Estimates for ideal, clean interfaces

ML-predicted r²SCAN+rVV10 predicts that Fddd TiGe2(010) on Fm-3m ThN(100) has an interfacial work of separation of 1.74 J m-2.

ML-predicted r²SCAN+rVV10 gives a tetragonal ZrO2(100)/AlO2H(100) stack an interfacial work of separation of 0.96 J m-2.

ML-predicted r²SCAN+rVV10 predicts that a Pd3S(001)/CoGa(110) stack has an interfacial work of separation of 2.36 J m-2.

ML-predicted r²SCAN+rVV10 gives Fm-3m NiSi2(110) on Fm-3m BaS(100) (remark: this method failed a lab check: work of separation) an interfacial work of separation of 0.6 J m-2.

ML-predicted r²SCAN+rVV10 gives a PtGe(001)/Ru(10-10) stack an interfacial work of separation of 3.5 J m-2.

ML-predicted r²SCAN+rVV10 gives a WC(10-10)/MgBr2(0001) stack (remark: this method failed a lab check: work of separation) an interfacial work of separation of 0.31 J m-2.

ML-predicted r²SCAN+rVV10 gives a Bi2Se3(0001)/Mg2NF(101) stack an interfacial work of separation of 0.45 J m-2.

ML-predicted r²SCAN+rVV10 predicts that an YH2(110)/Cs2SnCl6(110) stack (remark: this method failed a lab check: work of separation) has an interfacial work of separation of 1.43 J m-2.

ML-predicted r²SCAN+rVV10 gives a HfGe2(010)/LaSn3(100) stack an interfacial work of separation of 1.85 J m-2.

ML-predicted r²SCAN+rVV10 predicts that Fm-3m Pb(100) on R-3m KLaTe2(01-12) (remark: this method failed a lab check: work of separation) has an interfacial work of separation of 0.4 J m-2.

ML-predicted r²SCAN+rVV10 predicts that Pnma TiSi(001) on I4/mmm TiGa3(001) has an interfacial work of separation of 2.98 J m-2.

ML-predicted r²SCAN+rVV10 predicts that a LaMg3(111)/Co2FeAl(111) stack has an interfacial work of separation of 3.16 J m-2.

ML-predicted r²SCAN+rVV10 predicts that a CaPdF6(01-12)/NiPS3(001) stack has an interfacial work of separation of 0.32 J m-2.

ML-predicted r²SCAN+rVV10 predicts that an Ag(111)/SrSn2As2(0001) stack has an interfacial work of separation of 0.98 J m-2.

ML-predicted r²SCAN+rVV10 predicts that a Sr3Ti2O7(001)/LiCl(100) stack has an interfacial work of separation of 0.52 J m-2.

ML-predicted r²SCAN+rVV10 predicts that a TiN(100)/CaCO3(10-14) stack (remark: this method failed a lab check: work of separation) has an interfacial work of separation of 0.85 J m-2.

ML-predicted r²SCAN+rVV10 predicts that a ferroelectric orthorhombic ZrO2(210)/CaCO3(10-11) stack has an interfacial work of separation of 1.57 J m-2.

ML-predicted r²SCAN+rVV10 gives R-3m RbNdSe2(10-14) on I41/amd HfSiO4(101) an interfacial work of separation of 1.07 J m-2.

ML-predicted r²SCAN+rVV10 gives Fm-3m Rb2TeCl6(110) on Fm-3m K2SnCl6(110) an interfacial work of separation of 0.32 J m-2.

ML-predicted r²SCAN+rVV10 gives P-3m1 AgScSe2(10-10) on P63mc ZnO(0001)B an interfacial work of separation of 0.97 J m-2.

ML-predicted r²SCAN+rVV10 gives an InP(110)/Lu2Sn2O7(110) stack an interfacial work of separation of 0.87 J m-2.

ML-predicted r²SCAN+rVV10 gives a V3B2(110)/NbIr3(100) stack an interfacial work of separation of 6.03 J m-2.

ML-predicted r²SCAN+rVV10 gives a Ru2Si(100)/TiSi(001) stack an interfacial work of separation of 4.52 J m-2.

ML-predicted r²SCAN+rVV10 predicts that a RhSi(111)/trigonal La2O3(0001) stack (remark: this method failed a lab check: work of separation) has an interfacial work of separation of 1.73 J m-2.

ML-predicted r²SCAN+rVV10 predicts that a Sn(110)/YAg(110) stack has an interfacial work of separation of 2.07 J m-2.

ML-predicted r²SCAN+rVV10 predicts that Zr(0001) on a rock salt-structured CaO(110) substrate (remark: this method failed a lab check: a work of adhesion's change between two substrates) has an interfacial work of separation of 2.18 J m-2.

ML-predicted r²SCAN+rVV10 gives a Ru4Si3(001)/Ni2B(101) stack an interfacial work of separation of 4.07 J m-2.

ML-predicted r²SCAN+rVV10 predicts that I4/mcm Zr2Ni(101) on I-42d AgAlS2(101) (remark: this method failed a lab check: work of separation) has an interfacial work of separation of 2.63 J m-2.

ML-predicted r²SCAN+rVV10 gives a MgCu2(111)/CoGa3(111) stack an interfacial work of separation of 2.54 J m-2.

ML-predicted r²SCAN+rVV10 predicts that a Ta5N6(0001)/Ti3O(0001) stack has an interfacial work of separation of 3.13 J m-2.

ML-predicted r²SCAN+rVV10 predicts that Ce(001) on a rock salt-structured LiCl(001) substrate (remark: this method failed a lab check: a work of adhesion's change between two substrates) has an interfacial work of separation of 0.38 J m-2.

ML-predicted r²SCAN+rVV10 gives Pm-3m TbZn(110) on Fm-3m MgS(100) (remark: this method failed a lab check: work of separation) an interfacial work of separation of 1 J m-2.